At the ML-r2SCAN with HSE06's shift level, melt-quenched amorphous Ta0.35Zr0.3Ti0.2B0.15O2.1 (remark: a learned potential made the glass; this method failed a lab check) shows an estimated Eg (Tauc) of 4.45 eV. At the ML-r2SCAN+rVV10 level, GeMnScSe4 in P-1, No. 2 shows an incompressibility of 44.5 GPa. At the ML-r2SCAN with HSE06 band edges level, a sulfur monovacancy (V_{S}) in Ag2AlGaS4 in I-4, No. 82 (remark: further charges may be stable) shows a (−/0) charge transition level above the VBM of 2.28 eV. At the ML-RPBE level, the (201) surface of Al2O5Si in P4_2/mnm, No. 136 shows an E_ads of CO (RPBE) of -0.49 eV. According to ML-r2SCAN+rVV10, amorphous Y55Hf45 oxide (remark: a learned potential made the glass) has a formation energy per atom of -3.77 eV per atom. According to ML-r2SCAN+rVV10, C12H19Pt in P-1 has a hole effective mass mp* of 8.9 m₀. At the ML-r²SCAN level, the (11-20) surface of Cl3F6FeSr3 in P6_3/m, No. 176 (from the bulk band edges) shows an ionization energy of 6.60 eV. At the ML-r²SCAN level, ScGe on H-terminated diamond(001) shows an interface energy of 1.39 J m-2. At the ML-r2SCAN+rVV10 level, Cmcm NbB(010) on Imma SiB3(010) (remark: this method failed a lab check) shows an ideal work of separation of 4.12 J m-2. According to ML-r2SCAN+rVV10, the (331) surface of CuMg2Ru in Fm-3m, No. 225 has a surface energy per unit area of 1.77 J m-2. At the ML-r2SCAN+rVV10 level, As36B18In16MnSi in Pm, No. 6 shows a formation enthalpy of -0.13 eV per atom. According to ML-HSE06, Ga2MoO6 in P6_3/mcm, No. 193 has an estimated band gap of 2.46 eV. According to ML-r2SCAN+rVV10, Pt(111) on Ba2CaWO6(001) (remark: this method failed a lab check) has an ideal work of separation of 1.43 J m-2. At the ML-r2SCAN+rVV10 level, the (0001) surface of Au2Rb6Se in R-3m, No. 166 shows a vacuum work function of 2.10 eV. According to ML-r2SCAN+rVV10, melt-quenched amorphous Ge0.82Ti0.18Ox (remark: a learned potential made the glass) has a ρ of 3.60 g/cm³. At the ML-r2SCAN+rVV10 level, CaSeTeZn in R3m, No. 160 shows a G-modulus of 8.7 GPa.